Estimated by a model fitted to DFT

Compound, Method, Work of separation [J/m²]
NbAs(001)/YSi(010) interface, ML-estimated r²SCAN+rVV10, 2.59
SrSnO3(010)/Te(10-10) interface, ML-estimated r²SCAN+rVV10, 0.61
IrSi(101)/TmTl(100) interface, ML-estimated r²SCAN+rVV10, 3.56
Yb(100)/SrRuO3(010) interface, ML-estimated r²SCAN+rVV10, 4.45